{"formula": "Hf2Pt(CN)6", "sg": "#162", "xc": "ML-r2SCAN meta-GGA", "refr. index": 2.00}
{"formula": "BaAcAgS3", "sg": "Cmcm", "xc": "ML-r2SCAN meta-GGA", "refr. index": 2.35}
{"formula": "Rb4MgSi2O7", "sg": "P-1", "xc": "ML-r2SCAN and HSE06", "refr. index": 1.563}
{"formula": "Sn2LaAgF8", "sg": "#139", "xc": "ML-r2SCAN, of the electrons alone, at long wavelengths", "refr. index": 1.77}
{"formula": "Cs2GeOS2", "sg": "#12", "xc": "ML-r2SCAN meta-GGA", "refr. index": 1.79}
{"formula": "Rb2Zr6O13", "sg": "#12", "xc": "ML-r2SCAN and HSE06", "refr. index": 1.90}
{"formula": "Li3Sc2Mn13WO32", "sg": "#2", "xc": "ML-r2SCAN+U and HSE06", "refr. index": 2.33}
{"formula": "Fe7Ti5N18", "sg": "#1", "xc": "ML-HSE06, on the structure from r2SCAN+U, of the electrons alone, at long wavelengths", "refr. index": 3.73}
{"formula": "Sr2CrN3", "sg": "#2", "xc": "ML-HSE06 hybrid DFT", "refr. index": 2.40}
{"formula": "C15H14N4O", "sg": "#4", "xc": "ML-r2SCAN and r2SCAN+rVV10", "refr. index": 1.74}
{"formula": "paracelsian (barium aluminosilicate)", "xc": "ML-r2SCAN meta-GGA", "refr. index": 1.581}
{"formula": "Ba3GaPS7", "sg": "Pnma", "xc": "ML-r2SCAN and r2SCAN+rVV10", "refr. index": 2.18}
{"formula": "Na2SrAg2SbAs", "sg": "#187", "xc": "ML-r2SCAN and r2SCAN+rVV10", "refr. index": 3.60}
{"formula": "NaSr2LiSb2", "sg": "#15", "xc": "ML-HSE06 hybrid DFT", "refr. index": 2.83}
{"formula": "Be8Fe7Si7NiGeO32", "sg": "#2", "xc": "ML-r2SCAN+U and HSE06", "refr. index": 1.79}
{"formula": "Sr2GdSbO6", "sg": "R-3", "xc": "ML-HSE06 hybrid DFT", "refr. index": 1.89}
{"formula": "Ti15GeO32", "sg": "#115", "xc": "ML-PBEsol+U", "refr. index": 2.50}
{"formula": "Nb2Co2GaSb", "sg": "#122", "xc": "ML-HSE06 hybrid DFT", "refr. index": 4.51}
{"formula": "GaInTeO6", "sg": "#163", "xc": "ML-HSE06 hybrid DFT", "refr. index": 1.96}
{"formula": "lanthanum(III) telluride", "sg": "#166", "xc": "ML-r2SCAN, of the electrons alone, at long wavelengths", "refr. index": 2.75}
{"formula": "SrBi2FeO6", "sg": "R3", "xc": "ML-HSE06 hybrid DFT", "refr. index": 2.52}
{"formula": "CrSnWO6", "sg": "#102", "xc": "ML-r2SCAN+U and HSE06", "refr. index": 2.33}
{"formula": "LiTl2SbSe4", "sg": "I-4", "xc": "ML-HSE06 hybrid DFT", "refr. index": 2.72}
{"formula": "potassium metaantimonate", "sg": "#161", "xc": "ML-HSE06 hybrid DFT", "refr. index": 1.87}